Estimates, from a fitted model

For each compound: ML-estimated forbidden gap [eV]; ML-estimated melting point [K]; ML-estimated Debye temperature [K]
GdBSb1.96Nb0.04O8, 3.50 1564 402
Bi0.9Sb2.1B5S12, 2.05 805 223
Sm0.995Tb0.005AsO4, 5.45 1876 430
Mn0.02TePb0.98, 0.33 1179 167
K3Sn4As3Se16, 1.68 758 159
Na2PtS4Sr, 1.63 1109 259
O5Sm2SrZn, 4.54 2005 404
I6SeTl2, 1.22 557 104
B2O7Sb2Tl2, 3.10 901 216
BaCd3Te4, 1.73 1230 155
niobium dioxide chloride, 3.03 1163 307
K2CdSe1.97S0.03O6, 4.82 1007 286
FeRuGeSe5, 0.62 1120 235
Gd4Ti(SO)4, 1.11 1878 326
Bi3Cl2PSe5, 1.36 786 154
V1.97Mo0.03O3, 0.55 2091 591